Rough figures, taken from calculations and perturbed at random.

For the Sr_Hf–Ta_Hf complex in ZrHfO4 (Pc, atomically ordered alloy) (remark: some electrons of Sr_Hf–Ta_Hf(-5) may be the host's own; Sr_Hf–Ta_Hf(-5) may not be converged), the approximate r2SCAN meta-GGA metastable transition level ε(5-/4-) measured from the VBM is 5.2 eV.
Within approximate r2SCAN meta-GGA, the segregation energy at the most favorable site for Al with Co in solid solution (850 K) comes to about -1.00 eV.
In approximate HSE06 hybrid DFT, the E_bind (V_O⁰ + V_O⁺ → (V_O-V_O)⁺, positive if bound) associated with the V_O–V_O complex in ZrSiO4 (I41/amd) is 1.3 eV.
The value we adopt for the approximate r2SCAN with HSE06 band edges p-type Schottky barrier height of the Ca5Ge3–Si(001) interface is 0.30 eV.
Modelling interstitial Zn (Zn_i) diffusion in Cu2O (Pn-3m, cuprite, neutral) with approximate r2SCAN meta-GGA, one finds that the 3D migration barrier is 0.95 eV.
Entry for Si-site Sc adjacent to Si-site vanadium in 4H-SiC: approximate r2SCAN meta-GGA transition level ε(2-/-) measured from the VBM = 3.00 eV.
Method: approximate r2SCAN meta-GGA; property: E_bind (V_Al⁻ + H_i⁺ → (V_Al-H_i)⁰, positive if bound); structure: the V_Al–H_i complex in AlN (remark: v_Al can rearrange into a lower defect); value: about 3.4 eV.
Going by approximate r2SCAN meta-GGA, the E_bind (S_O⁰ + W_Hf²⁺ → (S_O-W_Hf)²⁺, positive if bound) for the S_O–W_Hf complex in m-HfO2 (remark: a level of S_O–W_Hf may be missing) should be about 0.40 eV.
We consider C on N's site next to a vacancy of N in β-Si3N4 (P63/m), for which the approximate PBE0 E_bind (C_N⁻ + V_N⁻ → (C_N-V_N)²⁻, positive if bound) is about -0.1 eV.
Based on approximate r2SCAN meta-GGA, the segregation free energy at grain boundaries (ΔF_seg) for Pt with Br in solid solution (500 K) is estimated at -0.73 eV.
The metastable transition level ε(3-/2-) measured from the VBM for the Mg_Hf–Mg_Hf complex in monoclinic HfO2 (P21/c), according to approximate r2SCAN meta-GGA, is 1.02 eV.
According to approximate r2SCAN+rVV10, the work of separation for a Co(0001)/CrB-type VB(111) stack (remark: this method failed its lab check) equals 4.83 J/m2.
With approximate r2SCAN meta-GGA, the interfacial segregation energy relative to bulk GaAs for N_As at the Al0.25Ga0.75As/GaAs(001) interface (incorporated dose: 1.56x10^14 at/cm2) is about -0.33 eV.
System: the Ca_Zr–Ga_Zr complex in monoclinic ZrO2 (remark: the host may rearrange around Ca_Zr–Ga_Zr(0); the host may rearrange around Ca_Zr(0)); functional: approximate HSE06 hybrid DFT; E_bind (neutral defects, positive if bound): 1.3 eV.
